Calculated results with some random noise added

Task: estimate the approximate HSE06 result for C at a site normally held by Si directly beside C substituting for Si in β-SiC.
Answer: binding energy of the pair in charge state +1 0.73 eV

Task: estimate the approximate HSE06 result for La on the Hf sublattice immediately neighbouring Zr on the Hf sublattice in ferroelectric orthorhombic HfO2.
Answer: binding energy when E_F lies at the conduction band's bottom -0.71 eV

Task: estimate the approximate HSE06 result for Sb in place of one Si atom beside a C atom occupying a Si site in diamond cubic Si.
Answer: fixed-charge binding energy for C_Si(0) + Sb_Si(+1) + 2 e⁻ → C_Si–Sb_Si(-1) 0.34 eV

Q: What does approximate HSE06 give for Al on Hf's site next to La on Hf's site in HfZrO4 [Pc] (an ordered alloy)?
A: The association energy for Al_Hf(-1) + La_Hf(-1) → Al_Hf–La_Hf(-2) is -0.13 eV.